Within ML-r2SCAN+rVV10, I-42m Ag2BaGeS4(001) on P21/m ZrSe3(001) is found to have an interface dipole barrier of 0.05 eV.